Predictions of a model fitted to DFT for possibly hypothetical materials (not first-principles results):

amorphous Mo60H40 at 1.626 g/cm³ was studied in ML-r²SCAN+rVV10 (remark: a learned potential made the glass), where its E$_{form}$ equals 0.25 eV per atom. amorphous Fe-Co-Nb-Zr (18 at.% Co, 6 at.% Nb and 3 at.% Zr, balance Fe) was studied in ML-DFT (r2SCAN) (remark: a learned potential made the glass), where its mass density (ρ) equals 7.92 g/cm^3. Within an ML model of a learned potential, amorphous SiYScON (23.9 at.% Si, 11.7 at.% Y, 3.5 at.% Sc, 41.4 at.% O and 19.5 at.% N) is found to have a mass density (ρ) of 3.61 g/cm^3. Within ML-DFT (r2SCAN), barium aluminum niobate [R3] (remark: without LO-TO splitting) is found to have a highest Γ-point phonon frequency of 779 cm-1. a-HfSiO$_4$ with a SrPb metal gate was studied in ML-DFT (r2SCAN) (remark: a learned potential made the glass), where its unrelaxed W$_{sep}$ equals 1.72 J/m2. AgBi(SeO$_4$)$_2$ [I-4] was studied in ML-DFT (r2SCAN), where its formation energy from the elements equals -0.79 eV per atom. Within ML-DFT (r2SCAN), NbFe$_6$Sn$_6$ [Immm] is found to have a shear elastic modulus of 65 GPa. Within ML-DFT-PBEsol, the (-111) surface of Sr7Y4V4O23 [P-1] is found to have a surface formation energy of 0.86 J/m2. C18H16Cl2N2O10 [P-1] was studied in ML-hybrid DFT (HSE06), where its estimated E$_{gap}$ equals 3.42 eV. Within ML-DFT (r2SCAN), a-HfO$_2$ with a crystalline Ti$_3$WN$_4$ metal gate, with 2 interfacial O atoms per nm² (remark: a learned potential made the glass) is found to have an unrelaxed W$_{sep}$ of 3.50 J/m2. amorphous As80Ti11Al9 oxynitride with 26% N was studied in an ML model of a learned potential, where its mass density (ρ) equals 3.97 g/cm^3. Within ML-r²SCAN+U, MnFe2IrO6 [Ibca] is found to have a hole effective mass of 2.49 mₑ.